AlSeF (#131) / ML-DFT-r2SCAN / bulk modulus: 103 GPa
SrO3 (#41), substitutional lithium on the strontium site (Li_{Sr}) / an ML model of the study of a defect (r²SCAN, against HSE06's band edges, with one trapped carrier's self-interaction removed) (remark: further charges may be stable) / defect's formation energy in mid-gap, under the growth that favours it: -0.21 eV
Nb2AgTeRuO10 (P-1) / ML-DFT-r2SCAN / shear modulus: 53 GPa
Mg3MoN4 (#1) / ML-DFT-HSE06 / electronic permittivity: 5.08
SiAg2Te4S4 (C2/m) / ML-DFT-HSE06 / electronic permittivity: 9.5
V4AuSnC2 (#187) / ML-DFT-r2SCAN / energy of formation: -0.41 eV/atom
Sc3Rh2In (#123) / ML-DFT-r2SCAN / plasma frequency: 4.03 eV
amorphous Al64B24Mo12 oxide / ML-r²SCAN+rVV10 (remark: a learned potential made the glass) / Young's modulus: 112 GPa
BaS8 (#5), sulfur vacancy defect (Vac_{S}) / ML-DD-RSH-CAM (remark: further charges may be stable) / transition level above valence band (+1/0): 0.21 eV
AgInTe2 (#11), silver antisite on the indium site (Ag_{In}), in the growth that favours it most / ML-r²SCAN with HSE06 band edges (remark: further charges may be stable) / formation energy with Fermi level in mid gap: 0.59 eV
Mg(0001) on a berlinite-type AlPO4(10−12) substrate / ML-r²SCAN+rVV10 with HSE06 band edges / electron barrier: 2.00 eV
Ba3V2O8(01-15) covered by Th(100) / ML-r²SCAN+rVV10 (remark: this method failed a lab check) / work of separation: 1.41 J/m²
Ag3Ge(100) slab (#72) / ML-r²SCAN+rVV10 / surface energy: 0.99 J/m2
Zr4AlO8 (I422) / ML-r²SCAN+U+rVV10 / shear modulus: 77 GPa
Y2Au/AlN(0001) stack / ML-r²SCAN with HSE06 band edges (remark: this method failed a lab check) / electron barrier: 2.54 eV
Al (#225), Sb in dilute solid solution / ML-DFT-r2SCAN / heat of solution from its element: 1.37 eV